# Output of a DFT surrogate for possibly hypothetical materials

At the ML-r2SCAN level, Al at infinite dilution in Pt (No. 194) shows an enthalpy of solution from the pure element of -2.92 eV.